Estimated by a model fitted to DFT

Calculations on vacancy-assisted diffusion of substitutional Ba on Cd sites in zinc-blende CdTe (-2 charge state) with surrogate r²SCAN yield a migration barrier of 1.59 eV.

With ML-HSE06, we obtain for vacancy-assisted diffusion of substitutional Mn on Sc sites in bixbyite Sc2O3 (-2 charge state) a migration barrier of 2.67 eV.

Calculations on vacancy-assisted diffusion of substitutional N on O sites in tetragonal ZrO2 (+1 charge state) with ML-r²SCAN yield a migration barrier of 1.76 eV.